According to ML-r2SCAN, ZrRh$_{6}$Cu$_{4}$ [P$\bar{6}$m2] has a compression modulus of 210 GPa.
According to ML-r2SCAN, Ti$_{4}$NbCo$_{5}$ [P4/mmm] has a compression modulus of 168 GPa.